Learned estimates of DFT results for possibly hypothetical materials (not calculations)

* amorphous In39Ca32Sn29 oxide: ML-r²SCAN+rVV10 (remark: a learned potential made the glass) E 100 GPa
* Tl₄P₂O₇ (P3̄m1, #164): ML-DFT (r2SCAN) (remark: without LO-TO splitting) ω_max(Γ) 1087 cm^-1
* KCrF₃(100) surface (I4/mcm, #140): ML-r²SCAN+U E_vac − E_VBM 3.89 eV
* osmium(0001)/anti-CdI2-structured diniobium carbide (011̄1): ML-r²SCAN+rVV10 (remark: this method failed a lab check) ideal work of separation 4.80 J/m2